P63/mmc Co(10-10) on R3m NiS(11-20)
functional: ML-r2SCAN+rVV10
remark: this method failed a lab check
work of separation (WoS): 2.77 J/m^2

largely disordered MgRu on amorphous HfSiO4 with 4.5 O/nm² between them
functional: ML-DFT (r2SCAN)
remark: a learned potential made the glass
ideal work of separation with unrelaxed surfaces: 2.94 J/m^2

ordered Zr₀.₂Ti₀.₈C (space group No. 87)
functional: ML-DFT (r2SCAN)
bulk modulus B0: 254 GPa

Ru(0001) on BeAl2O4(101) (olivine structure)
functional: ML-r2SCAN+rVV10 with HSE06 band edges
n-type Schottky barrier height: 4.71 eV

Cs₂PSe₅ (space group No. 2)
functional: ML-hybrid DFT (HSE06)
estimated energy gap: 2.27 eV

AlNi₄Zr (space group No. 216)
functional: ML-DFT (r2SCAN)
plasma frequency: 3.15 eV

amorphous La79Mg21 oxide
functional: ML-r2SCAN with HSE06's shift
remark: a learned potential made the glass; this method failed a lab check
estimated Tauc-plot optical bandgap: 4.88 eV

AuV₁₅ (space group No. 98)
functional: ML-DFT (r2SCAN)
electrical resistivity at 300 K: 70 μΩ cm

MnV(PO4)2F2 (space group P-1)
functional: ML-r2SCAN+U
elastic shear modulus: 42.8 GPa

Se in hcp Co at 850 K
functional: ML-DFT (r2SCAN)
GB segregation free energy: -0.69 eV

Al₂CaSe₄ (space group No. 97)
functional: ML-r2SCAN+rVV10
elastic shear modulus: 23.3 GPa

Rb₃PS₄ (011) surface (space group No. 62)
functional: ML-r2SCAN+rVV10
E_vac − E_VBM: 4.30 eV

cubic CdS (110)/hexagonal CdSe (11-20) heterostructure
functional: ML-r2SCAN+rVV10 with HSE06 band edges
valence band lineup (CdS measured from CdSe): -0.39 eV

NbLi₂NaSi₄O₁₂ (100) surface (space group No. 5), from the bulk band edges
functional: ML-hybrid DFT (HSE06)
E_vac − E_VBM: 8.58 eV

AlPd₂O₆ (space group No. 65)
functional: ML-DFT (r2SCAN)
electrical resistivity at 300 K: 50 μΩ cm

B₂₀H₂₄ (space group No. 148)
functional: ML-r2SCAN+rVV10
effective mass of holes: 6.5 m_0

DyCs₂F₅ (space group No. 164)
functional: ML-r2SCAN+rVV10
effective mass of holes: 14.9 m_0

Mg solute in Cu at 600 K
functional: ML-DFT (r2SCAN)
GB segregation free energy: -0.46 eV

Rh2TiS3 (space group P-3m1)
functional: ML-hybrid DFT (HSE06)
estimated energy gap: 0.00 eV

BaNaCuTe2 (space group Pnma)
functional: ML-HSE06+D3
estimated energy gap: 1.75 eV

Y₄CoSi₄IrPd₂ (space group No. 156)
functional: ML-r2SCAN+rVV10
E_form: -0.94 eV/atom

Fm-3m LiF(100) on R-3m UO2F2(0001)
functional: ML-r2SCAN+rVV10 with HSE06 band edges
valence band lineup (LiF measured from UO₂F₂): 0.17 eV

ZnAl (01-15) surface (space group No. 166)
functional: ML-DFT (r2SCAN)
surface energy per unit area: 0.86 J/m^2

cubic TaN (100) on a hexagonal LiPd (10-10) substrate
functional: ML-r2SCAN+rVV10
remark: this method failed a lab check
work of separation (WoS): 2.62 J/m^2

ordered Cd₀.₅Zn₀.₅S₀.₂₅Se₀.₇₅ (space group No. 5)
functional: ML-DFT (r2SCAN)
electronic part of the relative permittivity at the r²SCAN level: 6.26

orthorhombic PbBr₂ (100)/triclinic HfZrO₄ (110) [baddeleyite (110)] heterostructure
functional: ML-r2SCAN+rVV10 with HSE06 band edges
valence band lineup (PbBr₂ measured from HfZrO₄): 0.33 eV

K2Pt3O8 (space group C2/m)
functional: ML-hybrid DFT (HSE06)
estimated energy gap: 0.36 eV

ordered Cs₂Rb₁.₅Li₁.₅HfTe₆ (space group No. 2)
functional: ML-r2SCAN+rVV10
E_form: -1.08 eV/atom

Al₀.₄₆Te₀.₃₉Mg₀.₁₅Ox glass
functional: an ML model of a learned potential
ρ: 3.88 g/cm³

NaSbO₃/YAl₀.₇₅Sc₀.₂₅O₃ on LSAT(001)
functional: an ML model of a dielectric-dependent hybrid+SOC
remark: this method failed a lab check
valence band lineup (NaSbO₃ measured from YAl₀.₇₅Sc₀.₂₅O₃): -0.71 eV

1L-GaS in contact with HfN (100)
functional: ML-r2SCAN+rVV10
work of separation without relaxation: 1.91 J/m^2

NbGaO₄ (space group No. 12), Fe substituting for Nb
functional: ML-r2SCAN with HSE06 band edges
remark: further charges may be stable
acceptor ionization energy (-1/0): 2.05 eV